These calculated values have been blurred a little, so none is exact.

Our approximate hybrid DFT (HSE06) estimate of the energy barrier for three-dimensional migration for La_i migration in rutile O2Sn (#136, +3 charge state) (remark: The lowest form's or the saddle's largest moves, in the smaller cell and then in HSE06, add up to over 0.8 Å, so HSE06's value is less sure) is about 2.11 eV.
The short answer is that the approximate hybrid DFT (HSE06) energy barrier for three-dimensional migration for the beryllium–vacancy pair moving on the indium sublattice in zinc-blende InP (#216, -4 charge state) (remark: The guest and the vacancy have formal charges of one sign, so they may repel, and be kept together only by the definition) is about 2.26 eV.
Approximate hybrid DFT (HSE06) | P_i migration in wurtzite GaN (#186, -1 charge state) (remark: In r2SCAN a form with the displaced host atom further from the guest, or the host further rearranged, lies up to 0.5 eV below the lowest compact form) | energy barrier for migration within the (0 0 1) plane | 1.9 eV
Approximate DFT (r2SCAN) predicts the energy barrier for three-dimensional migration for the sodium–vacancy pair moving on the calcium sublattice in fluorite-type CaF2 (#225, -3 charge state) (remark: The guest and the vacancy have formal charges of one sign, so they may repel, and be kept together only by the definition) to be about 2.11 eV.
Within the approximate hybrid DFT (HSE06) approximation, the energy barrier for migration within the (0 0 1) plane for Cu_i migration in hexagonal BN (#194, +1 charge state) (remark: The lowest form's or the saddle's largest moves, in the smaller cell and then in HSE06, add up to over 0.8 Å, so HSE06's value is less sure) takes the value 0.07 eV.
The short answer is that the approximate DFT (r2SCAN) energy barrier for three-dimensional migration for As_i migration in zinc-blende TeZn (#216, -1 charge state) is about 0.38 eV.
Going by approximate DFT (r2SCAN), the E_m along [0 0 1] for Au_i migration in rutile GeO2 (#136, +1 charge state) should be 0.34 eV.
In the case of Br_i migration in diamond-cubic C (#227, -1 charge state) (remark: r2SCAN's barrier changed by +0.36 eV from the smaller supercell to the larger, so it may not be converged in the cell's size), the energy barrier for three-dimensional migration from approximate hybrid DFT (HSE06) is about 5.4 eV.
The table lists the approximate hybrid DFT (HSE06) energy barrier for three-dimensional migration for Cr migration by the interstitial mechanism in ZnTe (F-43m, zinc-blende, charge +1, unpaired electrons: 5) as 0.72 eV.
With the approximate hybrid DFT (HSE06) functional, the energy barrier for migration within the (1 1 1) plane for Ge_i migration in rock-salt MgO (#225, neutral) works out to 0.56 eV.
For F_i migration in zinc-blende TeZn (#216, -1 charge state), the energy barrier for three-dimensional migration expected from approximate hybrid DFT (HSE06) is about 1.0 eV.
Our approximate hybrid DFT (HSE06) estimate of the energy barrier for three-dimensional migration for Se migration by the vacancy mechanism in GaAs (F-43m, zinc-blende, on As's site, paired with a vacancy of As, charge -2) is about 3.42 eV.
As for O migration by the interstitial mechanism in Si3N4 (P63/m, β-phase, charge 0), the E_m along [0 0 1] with approximate DFT (r2SCAN) comes out at about 1.03 eV.
Based on approximate DFT (r2SCAN), the energy barrier for three-dimensional migration for Be_i migration in rhombohedral AlLaO3 (#167, +2 charge state) is estimated at about 1.2 eV.
Evaluating the energy barrier for three-dimensional migration for the zinc–vacancy pair moving on the scandium sublattice in bixbyite O3Sc2 (#206, -4 charge state) (remark: The guest and the vacancy have formal charges of one sign, so they may repel, and be kept together only by the definition) with approximate hybrid DFT (HSE06) gives about 2.59 eV.
Estimated energy barrier for three-dimensional migration for the sulfur–vacancy pair moving on the arsenic sublattice in zinc-blende AsB (#216, neutral) (remark: In r2SCAN the search met a form with two or more host atoms on other elements' sites, 4.0 eV under the path's top; The program warned of excitonic_instability at the lowest form or on the highest hop, so an electronic state may not be the lowest; At the highest saddle the closed shell isn't the lowest electronic state) (approximate DFT (r2SCAN)): 6.43 eV.
For reference, the approximate hybrid DFT (HSE06) energy barrier for migration within the (0 0 1) plane for Mo_i migration in rhombohedral FOY (#166, +2 charge state) (remark: In r2SCAN the search met a form with two or more host atoms on other elements' sites, 3.9 eV under the path's top; The program warned of excitonic_instability at the lowest form or on the highest hop, so an electronic state may not be the lowest) is 4.7 eV.
Note on Pt migration by the interstitial mechanism in SnO2 (P42/mnm, rutile, charge +2): E_m along [0 0 1] with approximate hybrid DFT (HSE06) is 0.9 eV.
